These calculated values have been blurred a little, so none is exact.

What does approximate HSE06 hybrid DFT give for the Eb (neutral defects, energy cost of separating the pair) of Al on Ge's site next to a vacancy of Ge in diamond-cubic Ge (Fd-3m) (remark: Al_Ge–v_Ge(-2) may not be converged)? about 0.52 eV.
Density functional theory with approximate r2SCAN meta-GGA puts the highest TS energy among impurity hops for Zn-vacancy-assisted migration of Zn-site Ni in zincblende ZnS (#216, charge state -2, unpaired electrons: 2) at about 1.0 eV.
Our approximate r2SCAN meta-GGA estimate of the highest TS energy among impurity hops for Ru-vacancy-assisted migration of Ru-site Zn in hcp Ru (#194) is about 1.04 eV.
According to approximate r²SCAN+rVV10, the ideal work of separation for F-43m ThNiSn(100) on Pnma Ca2Ge(100) equals about 1.7 J/m2.
The short answer is that the approximate r²SCAN+rVV10 with HSE06 band edges hole injection barrier for a Fe2B (101)/Ca2GeO4 (100) stack (remark: this method failed a lab check: a barrier's change between two metals on one substrate) is 3.9 eV.
Approximate HSE06 hybrid DFT predicts the Eb (neutral defects, energy cost of separating the pair) for a tin divacancy (V_Sn–V_Sn) in α-SnO (remark: the host may rearrange around v_Sn–v_Sn(-2)) to be about 0.6 eV.
Method: approximate r2SCAN meta-GGA; property: lowest calculated energy vs. the NN pair (charge -2, separation 4.64 Å); structure: a F–vacancy defect pair (F_O–V_La) in rhombohedral LaAlO3; value: about 0.16 eV.
We report the approximate PBE0 Eb ((C_O–W_Hf)⁰ from C_O⁻ + W_Hf⁺, energy cost of separating the pair) for C on O's site next to W on Hf's site in monoclinic HfO2 (P21/c) (remark: C_O–W_Hf can rearrange into a lower defect) as about 3.26 eV.
The solute-vacancy binding energy (positive when binding is favorable) for Nb-vacancy-assisted migration of Nb-site Au in bcc Nb (#229), according to approximate r2SCAN meta-GGA, is about 0.31 eV.
